# Machine-learning estimates for materials that may not exist (not first-principles results)

| Crystal | Space group | Functional | Result |
|---|---|---|---|
| rhombohedral ordered AgGe3SbTe2.5S2.5 | R3m | ML-r2SCAN+rVV10 shifted to the HSE06 gap | predicted blueshift of the absorption onset from the bandgap 0.290 eV |
| tetragonal Nb3Nd11NiO25 | I4cm | ML-r²SCAN | electron Fröhlich parameter αe 4.8 |